Surrogate-model predictions for materials that may not exist (not calculations)

1. monoclinic Os<sub>3</sub>Si<sub>3</sub>Ta in C2/m: ML-r2SCAN estimated band gap 0.0 eV
2. orthorhombic GeIr<sub>2</sub>Pd<sub>2</sub>SnZr<sub>2</sub> in Amm2: ML-r2SCAN estimated band gap 0.0 eV
3. rhombohedral Ca<sub>2</sub>MgPd<sub>3</sub> in R-3m: ML-r2SCAN estimated band gap 0.0 eV
4. triclinic Au<sub>2</sub>CdO<sub>2</sub> in P-1: ML-r2SCAN+rVV10 estimated band gap 0.0 eV
5. orthorhombic Lu<sub>2</sub>OZr in Cmmm: ML-r2SCAN estimated band gap 0.0 eV
6. Sr7Pt(BO3)6 in R-3: ML-r2SCAN estimated band gap 2.8 eV
7. KLi2CeI6 in R3: ML-r2SCAN+U estimated band gap 2.1 eV
8. tetragonal NaPS<sub>4</sub>Zn in I-4: ML-r2SCAN+rVV10 estimated band gap 3.2 eV
9. InAsTe in Pnma: ML-r2SCAN+rVV10 estimated band gap 0.6 eV
10. orthorhombic Cu<sub>2</sub>SnZr<sub>2</sub> in Cmmm: ML-r2SCAN estimated band gap 0.0 eV
11. orthorhombic Be<sub>9</sub>Cu<sub>2</sub>Pt in Imm2: ML-r2SCAN estimated band gap 0.0 eV
12. KCuSe2 in P4/mbm: ML-r2SCAN estimated band gap 0.6 eV